Approximate values from a learned model for possibly hypothetical materials (not first-principles results).

1. Sr0.5Pb0.5HfO3/Ba0.5Pb0.5ZrO3 on SrSnO3(001): an ML model of a dielectric-dependent hybrid + spin-orbit coupling (remark: this method failed a lab check) electron barrier from the first layer into the second -0.28 eV
2. β-Al1.5In0.25Ga0.25O3/β-Al0.75Ga1.25O3 on β-Al0.5Ga1.5O3(001): an ML model of a dielectric-dependent hybrid + spin-orbit coupling (remark: this method failed a lab check) electron barrier from the first layer into the second -0.22 eV
3. Sr₀.₅Pb₀.₅TiO₃/CaSnO₃ heterojunction, (001) orientation, at the in-plane lattice constant of K₀.₅Ag₀.₅Ta₀.₇₅Sb₀.₂₅O₃: an ML model of a dielectric-dependent hybrid + spin-orbit coupling (remark: this method failed a lab check) electron barrier from the first layer into the second 0.49 eV
4. Ba₀.₅Pb₀.₅Zr₀.₅Ge₀.₅O₃/Ca₀.₅Pb₀.₅Hf₀.₅Ti₀.₅O₃ heterojunction, (001) orientation, at the in-plane lattice constant of KTa₀.₇₅Nb₀.₂₅O₃: an ML model of a dielectric-dependent hybrid + spin-orbit coupling (remark: this method failed a lab check) electron barrier from the first layer into the second -0.49 eV
5. K₀.₅Ag₀.₅TaO₃/LaAl₀.₂₅Lu₀.₇₅O₃ heterojunction, (001) orientation, at the in-plane lattice constant of KTaO₃: an ML model of a dielectric-dependent hybrid + spin-orbit coupling (remark: this method failed a lab check) electron barrier from the first layer into the second 3.13 eV
6. Na₀.₅Ag₀.₅Ta₀.₅Nb₀.₅O₃/CaSn₀.₂₅Ti₀.₇₅O₃ heterojunction, (001) orientation, at the in-plane lattice constant of KVO₃: an ML model of a dielectric-dependent hybrid + spin-orbit coupling (remark: this method failed a lab check) electron barrier from the first layer into the second 0.42 eV
7. BaSnO₃/KNbO₃ heterojunction, (001) orientation, at the in-plane lattice constant of LaYO₃: an ML model of a dielectric-dependent hybrid + spin-orbit coupling (remark: this method failed a lab check) electron barrier from the first layer into the second 0.25 eV
8. Ba₀.₅Pb₀.₅Hf₀.₂₅Ti₀.₇₅O₃/Ba₀.₅Pb₀.₅Zr₀.₇₅Ti₀.₂₅O₃ heterojunction, (001) orientation, at the in-plane lattice constant of SrSnO₃: an ML model of a dielectric-dependent hybrid + spin-orbit coupling (remark: this method failed a lab check) electron barrier from the first layer into the second 0.80 eV
9. LaSc0.75In0.25O3/LaAl0.75Sc0.25O3 on YScO3(001): an ML model of a dielectric-dependent hybrid + spin-orbit coupling (remark: this method failed a lab check) electron barrier from the first layer into the second -0.49 eV
10. KTaO₃/Ba₀.₅Ca₀.₅TiO₃ heterojunction, (001) orientation, at the in-plane lattice constant of Ca₀.₅Pb₀.₅Zr₀.₅Ge₀.₅O₃: an ML model of a dielectric-dependent hybrid + spin-orbit coupling (remark: this method failed a lab check) electron barrier from the first layer into the second -0.10 eV
11. LaGaO₃/PbTiO₃ heterojunction, (001) orientation, at the in-plane lattice constant of Sr₀.₅Pb₀.₅Zr₀.₂₅Ge₀.₇₅O₃: an ML model of a dielectric-dependent hybrid + spin-orbit coupling (remark: this method failed a lab check) electron barrier from the first layer into the second -2.19 eV
12. β-Al₁.₂₅In₀.₅Ga₀.₂₅O₃/β-Al₀.₇₅Ga₁.₂₅O₃ heterojunction, (2̄01) orientation, at the in-plane lattice constant of β-Al₀.₂₅Ga₁.₇₅O₃: an ML model of a dielectric-dependent hybrid + spin-orbit coupling (remark: this method failed a lab check) electron barrier from the first layer into the second 0.00 eV
13. SrSnO₃/LaAl₀.₂₅Sc₀.₇₅O₃ heterojunction, (001) orientation, at the in-plane lattice constant of SrSnO₃: an ML model of a dielectric-dependent hybrid + spin-orbit coupling (remark: this method failed a lab check) electron barrier from the first layer into the second 2.57 eV
14. β-AlGaO3/β-Al0.75Ga1.25O3 on β-Al0.25In0.25Ga1.5O3(010): an ML model of a dielectric-dependent hybrid + spin-orbit coupling (remark: this method failed a lab check) electron barrier from the first layer into the second -0.30 eV
15. LaAl0.75Y0.25O3/PbTiO3 on KTaO3(001): an ML model of a dielectric-dependent hybrid + spin-orbit coupling (remark: this method failed a lab check) electron barrier from the first layer into the second -2.74 eV
16. Ba₀.₅Pb₀.₅HfO₃/Sr₀.₅Pb₀.₅HfO₃ heterojunction, (001) orientation, at the in-plane lattice constant of BaTiO₃: an ML model of a dielectric-dependent hybrid + spin-orbit coupling (remark: this method failed a lab check) electron barrier from the first layer into the second 0.24 eV
17. PbSnO3/LaScO3 on BaSnO3(001): an ML model of a dielectric-dependent hybrid + spin-orbit coupling (remark: this method failed a lab check) electron barrier from the first layer into the second 2.57 eV
18. β-In0.5Ga1.5O3/β-Al0.75In0.25GaO3 on β-Ga2O3(010): an ML model of a dielectric-dependent hybrid + spin-orbit coupling (remark: this method failed a lab check) electron barrier from the first layer into the second 1.03 eV
19. β-Al₁.₅Ga₀.₅O₃/β-Al₀.₇₅Ga₁.₂₅O₃ heterojunction, (001) orientation, at the in-plane lattice constant of β-Ga₂O₃: an ML model of a dielectric-dependent hybrid + spin-orbit coupling (remark: this method failed a lab check) electron barrier from the first layer into the second -0.64 eV
20. PbTiO₃/La₀.₅Y₀.₅ScO₃ heterojunction, (001) orientation, at the in-plane lattice constant of LaGaO₃: an ML model of a dielectric-dependent hybrid + spin-orbit coupling (remark: this method failed a lab check) electron barrier from the first layer into the second 2.92 eV
21. β-Al₁.₅In₀.₅O₃/β-Al₁.₂₅In₀.₂₅Ga₀.₅O₃ heterojunction, (010) orientation, at the in-plane lattice constant of β-Al₀.₂₅Ga₁.₇₅O₃: an ML model of a dielectric-dependent hybrid + spin-orbit coupling (remark: this method failed a lab check) electron barrier from the first layer into the second -0.05 eV
22. KTa₀.₂₅Nb₀.₇₅O₃/AgTaO₃ heterojunction, (001) orientation, at the in-plane lattice constant of PbZrO₃: an ML model of a dielectric-dependent hybrid + spin-orbit coupling (remark: this method failed a lab check) electron barrier from the first layer into the second 0.62 eV
23. KTaO3/La0.5Y0.5Sc0.5Lu0.5O3 on PbHf0.75Ti0.25O3(001): an ML model of a dielectric-dependent hybrid + spin-orbit coupling (remark: this method failed a lab check) electron barrier from the first layer into the second 2.95 eV
24. LaScO₃/AgTa₀.₇₅Sb₀.₂₅O₃ heterojunction, (001) orientation, at the in-plane lattice constant of KTa₀.₅Nb₀.₅O₃: an ML model of a dielectric-dependent hybrid + spin-orbit coupling (remark: this method failed a lab check) electron barrier from the first layer into the second -2.43 eV